Neural-network predictions for known or invented materials

BeHBr [No. 36]
functional: ML-r²SCAN+rVV10
hole effective mass: 1.7 m_0

Zn2SbN3 [Cmc21], interstitial H, in the growth that favours it most
functional: ML-r²SCAN with HSE06 band edges
remark: further charges may be stable
midgap formation energy: 0.4 eV

amorphous Se-Sb-Ge-Al (14 at.% Sb, 7 at.% Ge and 7 at.% Al, balance Se)
functional: ML-r²SCAN+D3
remark: a learned potential made the glass
formation energy: -0.2 eV/atom

HgO [No. 61]
functional: ML-r2SCAN
conduction-band effective mass: 0.6 m_0

ZrLa2Te5 (001) [No. 62]
functional: ML-r²SCAN+rVV10
ionisation energy: 5.2 eV

Zn(0001) on Ta3N5(011) (pseudobrookite structure)
functional: ML-r²SCAN+rVV10
remark: this method failed a lab check
ideal work of separation: 0.8 J m⁻²

amorphous tantalum silicon strontium oxide (Ta0.8Si0.14Sr0.06O2.34)
functional: ML-r²SCAN+rVV10
remark: a learned potential made the glass
formation energy: -3.0 eV/atom

NbNaO2F2 (010) [No. 40]
functional: ML-r2SCAN
ionisation energy: 6.7 eV

Pb3Ti16ZrC3N9 [No. 11]
functional: ML-r2SCAN
electrical resistivity at 300 K: 51 μΩ cm

BiLi2LaS4 [No. 10]
functional: ML-r2SCAN
conduction-band effective mass: 0.5 m_0

Ag10ZnHf5Sb5 [No. 193]
functional: ML-r2SCAN
heat of formation: -0.1 eV/atom

bilayer ThNI
functional: ML-r²SCAN+rVV10
remark: this method failed a lab check
W_sep: 0.28 J m⁻²

a-SiO2/a-HfO2 interface with P–U oxide interlayer (cation ratio 50:50)
functional: ML-r2SCAN
remark: a learned potential made the glass; this method failed a lab check; the HfO2 is largely crystalline
Vth change: -0.45 V

Na6Fe3As4O16 [No. 220]
functional: ML-r²SCAN+U, with HSE06's ε∞
static dielectric constant: 9

PbHf0.5Ti0.5O3/NaSbO3 on La0.5Y0.5ScO3(001)
functional: an ML model of a dielectric-dependent hybrid with spin–orbit coupling
remark: this method failed a lab check
VBO (PbHf0.5Ti0.5O3 relative to NaSbO3): 1.5 eV

Ge3AsMn2 [P63mc]
functional: ML-r²SCAN+rVV10
bulk elastic modulus: 68 GPa

LaCu9Sn6 [Fm-3m], (100) surface
functional: ML-r²SCAN+rVV10
E_surf: 1.1 J m⁻²

ZrRh3/diamond(110) Schottky junction
functional: ML-r2SCAN
areal energy density of the interface: 4.0 J m⁻²

cubic strontium fluoride (111)/tetragonal InGaSb2(100) [zincblende (110)] stack
functional: ML-r²SCAN+rVV10 with HSE06 band edges
VBO (SrF2 relative to InGaSb2): -5.9 eV

amorphous In78Co16Zr6 oxide
functional: ML-r²SCAN+rVV10
remark: a learned potential made the glass
E: 109 GPa

Mg2Al6Zn6Ge6Ir [No. 12]
functional: ML-PBEsol
electrical resistivity at 300 K: 41 μΩ cm

silver antimonate/potassium metaantimonate interface grown on K0.5Ag0.5NbO3(001)
functional: an ML model of a dielectric-dependent hybrid with spin–orbit coupling
remark: this method failed a lab check
CBO (KSbO3 relative to AgSbO3): -0.3 eV

amorphous Pb53Se47
functional: ML-r²SCAN+rVV10
remark: a learned potential made the glass
density: 7.5 g cm⁻³

CaSnGe6Se8 [Immm]
functional: ML-r²SCAN+rVV10
estimated energy band gap: 0.1 eV

monolayer ZrNCl on Cu3Au(111)
functional: ML-r²SCAN+rVV10
unrelaxed work of separation W_sep: 0.3 J m⁻²

In0.625Ga0.375As/Al0.5625Ga0.4375As0.5Sb0.5 on In0.375Al0.625As(110)
functional: ML-HSE06 with spin–orbit coupling
remark: this method failed a lab check
CBO (Al0.5625Ga0.4375As0.5Sb0.5 relative to In0.625Ga0.375As): 0.9 eV

Ti3B4 [P-1], neutral B vacancy, B-rich
functional: ML-r2SCAN
E_form: 3.1 eV

MgS1−xTex (x = 0.75)/Hg0.625Cd0.375S0.75Se0.25 interface grown on Zn0.5625Mg0.4375Te(001)
functional: ML-HSE06 with spin–orbit coupling
remark: this method failed a lab check
VBO (MgS0.25Te0.75 relative to Hg0.625Cd0.375S0.75Se0.25): -0.1 eV

TaPt3/AlGaN2(10-10) Schottky junction
functional: ML-r2SCAN
areal energy density of the interface: 1.8 J m⁻²

ordered Ti0.5Hf0.5O2 [No. 8], Al incorporated on the Ti sublattice (AlTi), growth conditions giving the lowest defect formation energy
functional: ML-r²SCAN with HSE06 band edges
remark: further charges may be stable
midgap formation energy: 0.4 eV

PbGeTe2 (111) [No. 227]
functional: ML-r2SCAN
ionisation energy: 4.5 eV

ordered TlTe0.75Se0.25 [No. 13]
functional: ML-r²SCAN+rVV10
shear modulus: 12 GPa